Approximate values from a learned model for materials that may not exist (not first-principles results):

According to ML-r2SCAN+rVV10, cubic Fr2CaPbCl6 (Fm-3m, no. 225) has a splitting of the top two valence bands of 0.94 eV.